Machine-learning estimates, not calculations

* film of Ni3P(100) on TaNi2(001): surrogate r2SCAN+rVV10 interfacial work of separation 4.55 J m⁻²
* R-3m RbErO2(0001) on Fddd Ag2SO4(001): surrogate r2SCAN+rVV10 interfacial work of separation 0.47 J m⁻²
* film of ZnGeN2(010) on Rb2S3(010): surrogate r2SCAN+rVV10 interfacial work of separation 0.72 J m⁻²
* film of Ru2B3(10-12) on Rh(100): surrogate r2SCAN+rVV10 interfacial work of separation 4.84 J m⁻²
* film of Ni3S2(10-11) on FePt(101): surrogate r2SCAN+rVV10 interfacial work of separation 2.11 J m⁻²
* P63/mmc Nb4AlC3(0001) on P63/mmc BaNiO3(10-10): surrogate r2SCAN+rVV10 (remark: this method failed a lab check: work of separation) interfacial work of separation 3.54 J m⁻²
* film of PaAs(100) on KErS2(0001): surrogate r2SCAN+rVV10 (remark: this method failed a lab check: work of separation) interfacial work of separation 0.26 J m⁻²
* film of Ni2Ge(101) on SnO2(110): surrogate r2SCAN+rVV10 (remark: this method failed a lab check: work of separation) interfacial work of separation 1.53 J m⁻²
* film of GaAs(111)B on cubic ZnS(111)A: surrogate r2SCAN+rVV10 interfacial work of separation 1.88 J m⁻²
* film of Cu6Sn5(001) on GaSb(110): surrogate r2SCAN+rVV10 (remark: this method failed a lab check: work of separation) interfacial work of separation 1.16 J m⁻²
* Pm-3m YbIn(100) on Fm-3m ZrN(100): surrogate r2SCAN+rVV10 interfacial work of separation 1.71 J m⁻²
* film of LaGa2(0001) on ZrSi2(021): surrogate r2SCAN+rVV10 interfacial work of separation 2.52 J m⁻²
* film of TaN(10-11) (P-6m2) on AlB2(10-11): surrogate r2SCAN+rVV10 interfacial work of separation 3.43 J m⁻²
* film of Sn(101) on Ti2Se(010): surrogate r2SCAN+rVV10 interfacial work of separation 2.22 J m⁻²
* film of Ni3Sn4(100) on CaZn2As2(10-11): surrogate r2SCAN+rVV10 (remark: this method failed a lab check: work of separation) interfacial work of separation 1.5 J m⁻²
* film of PtSi(011) on CuAlSe2(103): surrogate r2SCAN+rVV10 (remark: this method failed a lab check: work of separation) interfacial work of separation 1.25 J m⁻²
* film of rhombohedral InSe(0001) on Rb2O(100): surrogate r2SCAN+rVV10 interfacial work of separation 0.31 J m⁻²
* film of LaCu2(0001) on CaCO3(0001): surrogate r2SCAN+rVV10 (remark: this method failed a lab check: work of separation) interfacial work of separation 0.81 J m⁻²
* film of TiRu(111) on Cu3Sn(021): surrogate r2SCAN+rVV10 interfacial work of separation 3.72 J m⁻²
* film of NiSi3P4(100) on CaTe(100): surrogate r2SCAN+rVV10 interfacial work of separation 0.37 J m⁻²